Estimates, from a fitted model

# ML-estimated band gap [electron-volts]
Tl2TiBr6 | 1.76
FeSbSe3 | 0.61
CsPbBr2.65Cl0.35 | 2.40
Ba3Sm0.9Tb0.1InSe6 | 2.22
BeKAs | 1.64
CaSrBaSO6 | 5.65
In2Mg5Se8 | 2.68
Ag0.69In0.8Ge0.31S2 | 2.12
Ga0.54In1.46Se3 | 2.00
KLaGa4S8 | 3.28
Ag0.4Li0.6InO2 | 2.81
GeV0.8As0.2Se4 | 1.14
CsSmAs4S12 | 2.18
MoAl6Sm2S14 | 2.03
P6_3/mmc Mg3LaP3 | 1.16
NbCoNiO5 | 2.06